{"compound": "La2NiP", "space_group": "Cmcm, No. 63", "method": "ML-r2SCAN meta-GGA", "root-mean-square Fermi velocity [×10⁵ m/s]": 3.21}
{"compound": "V3WRu4", "space_group": "Cmmm", "method": "ML-r2SCAN meta-GGA", "root-mean-square Fermi velocity [×10⁵ m/s]": 3.59}